Estimated by a model fitted to DFT

Calculations on a hexagonal MoC(101̄0)/cubic Ge(110) junction with surrogate r²SCAN+rVV10 (remark: this method failed a lab check: work of separation) yield an interface separation energy of 2.56 J/m². Calculations on a hexagonal Hf₂S(0001)/cubic BeSe(110) junction with surrogate r²SCAN+rVV10 (remark: this method failed a lab check: work of separation) yield an interface separation energy of 2.02 J/m². Calculations on P6/mmm TaB2(10-11) on R3m CsGeI3(11-20) with surrogate r²SCAN+rVV10 (remark: this method failed a lab check: work of separation) yield an interface separation energy of 0.43 J/m². Calculations on a tetragonal Hf₂Si(101)/orthorhombic Ru₄Si₃(001) junction with surrogate r²SCAN+rVV10 yield an interface separation energy of 4.02 J/m². Calculations on a fcc Pt(100)/tetragonal Hf₃Ge(100) junction with surrogate r²SCAN+rVV10 yield an interface separation energy of 5.96 J/m². With surrogate r²SCAN+rVV10, we obtain for a fcc Ag(110)/cubic AcH₂(110) junction an interface separation energy of 1.83 J/m². Calculations on a Heusler Co₂FeSi(100)/cubic GaAs(110) junction with surrogate r²SCAN+rVV10 (remark: this method failed a lab check: work of separation) yield an interface separation energy of 2.11 J/m². Calculations on an antifluorite K₂Te(110)/SiO₂(100) [P4₁2₁2] junction with surrogate r²SCAN+rVV10 yield an interface separation energy of 1.45 J/m². Calculations on a tetragonal Ti₃Ge(110)/rhombohedral Ge₄As₂Te₇(0001) junction with surrogate r²SCAN+rVV10 (remark: this method failed a lab check: work of separation) yield an interface separation energy of 1.75 J/m². With surrogate r²SCAN+rVV10, we obtain for a rock-salt NdSb(100)/hexagonal WN(0001) junction an interface separation energy of 2.98 J/m². Calculations on a cubic Mg₂Sn(111)/tetragonal CsN₃(110) junction with surrogate r²SCAN+rVV10 yield an interface separation energy of 0.26 J/m². With surrogate r²SCAN+rVV10, we obtain for a B2 TiTc(111)/hexagonal TaB₂(101̄1) junction an interface separation energy of 4.05 J/m². With surrogate r²SCAN+rVV10, we obtain for Fm-3m Cu(110) on P213 FeSi(110) (remark: this method failed a lab check: work of separation) an interface separation energy of 3.52 J/m². With surrogate r²SCAN+rVV10, we obtain for a tetragonal MoSi₂(001)/L10 MnPt(110) junction an interface separation energy of 3.45 J/m². Calculations on a hexagonal Ru₂B₃(101̄0)/cubic VH₂(110) junction with surrogate r²SCAN+rVV10 yield an interface separation energy of 3.73 J/m². Calculations on a cubic Cs₂SnCl₆(111)/cubic MgS(100) junction with surrogate r²SCAN+rVV10 yield an interface separation energy of 0.24 J/m².